Surrogate-model predictions

compound, functional, remark, work of separation [J/m²]
hexagonal TaS2(0001)/cubic NdMg2(111) junction, ML-estimated r2SCAN+rVV10, -, 2.4
orthorhombic Fe3Al2Si4(001)/hexagonal Ti2InN(10-10) junction, ML-estimated r2SCAN+rVV10, -, 2.1
orthorhombic CaTi2O4(001)/orthorhombic ZnO2H2(001) junction, ML-estimated r2SCAN+rVV10, this method failed a lab check: work of separation, 1.7
rhombohedral PtCoO2(0001)/tetragonal Ti3Ge(101) junction, ML-estimated r2SCAN+rVV10, -, 6.6
hexagonal WC(11-20)/orthorhombic NiB(010) junction, ML-estimated r2SCAN+rVV10, -, 4.1
Fm-3m NbN(100) on R-3m RbNdS2(10-11), ML-estimated r2SCAN+rVV10, this method failed a lab check: work of separation, 0.5
cubic NdCd(100)/monoclinic TaTe2(20-1) junction, ML-estimated r2SCAN+rVV10, -, 1.8
rhombohedral B6As(0001)/tetragonal ZrO2(101) junction, ML-estimated r2SCAN+rVV10, -, 2.6
cubic Rb2Te(111)/trigonal Ba5Nb4O15(0001) junction, ML-estimated r2SCAN+rVV10, -, 0.8
cubic Bi2Ru2O7(110)/cubic Ni(100) junction, ML-estimated r2SCAN+rVV10, -, 2.5
cubic SrTl(111)/tetragonal SrNb4O6(001) junction, ML-estimated r2SCAN+rVV10, -, 1.6
rhombohedral PdCoO2(0001)/orthorhombic Ca3VN3(010) junction, ML-estimated r2SCAN+rVV10, this method failed a lab check: work of separation, 3.3
orthorhombic SrSn(010)/cubic ErMg(100) junction, ML-estimated r2SCAN+rVV10, -, 1.1
cubic Ir(111)/tetragonal Pd4Se(001) junction, ML-estimated r2SCAN+rVV10, -, 3.8
cubic VH2(111)/trigonal V6C5(0001) junction, ML-estimated r2SCAN+rVV10, -, 4.5
orthorhombic Cu3Ge(100)/hexagonal Nb5N6(10-12) junction, ML-estimated r2SCAN+rVV10, -, 1.9
tetragonal Co2B(101)/cubic Pt(111) junction, ML-estimated r2SCAN+rVV10, -, 4.6
cubic K(111)/trigonal AgScSe2(10-10) junction, ML-estimated r2SCAN+rVV10, this method failed a lab check: work of separation, 0.8
I4/mmm WSi2(101) on Cmcm CrB(010), ML-estimated r2SCAN+rVV10, -, 4.4
tetragonal CaZnF4(101)/orthorhombic SrCO3(001) junction, ML-estimated r2SCAN+rVV10, -, 1.1
hexagonal MnAs(10-11)/cubic MgO(100) junction, ML-estimated r2SCAN+rVV10, this method failed a lab check: work of separation, 0.6
hexagonal Ti3SiC2(0001)/cubic Li2S(111) junction, ML-estimated r2SCAN+rVV10, this method failed a lab check: work of separation, 1
tetragonal In(110)/hexagonal Zr5Si3(10-10) junction, ML-estimated r2SCAN+rVV10, -, 2.7
Pnnm Ti2Se(100) on I4/mcm Ta5Si3(110), ML-estimated r2SCAN+rVV10, -, 3.4
orthorhombic NiSb2(010)/cubic LaNi2(100) junction, ML-estimated r2SCAN+rVV10, -, 2.8
hexagonal PtSb(10-11)/rhombohedral RbHoSe2(11-20) junction, ML-estimated r2SCAN+rVV10, this method failed a lab check: work of separation, 1.1
trigonal Ta2N(11-2-1)/cubic CuI(110) junction, ML-estimated r2SCAN+rVV10, this method failed a lab check: work of separation, 1.5
P63/mmc Er(0001) on Cmcm SrSn(001), ML-estimated r2SCAN+rVV10, -, 1.6
I4/mmm TiAl3(101) on Pm-3m LuMg(100), ML-estimated r2SCAN+rVV10, -, 3
cubic GaN(100)/orthorhombic Te2SO7(010) junction, ML-estimated r2SCAN+rVV10, -, 0.7
hexagonal Os(0001)/cubic RuAl(110) junction, ML-estimated r2SCAN+rVV10, -, 5.5
cubic YNi2(111)/orthorhombic VB(010) junction, ML-estimated r2SCAN+rVV10, -, 3.7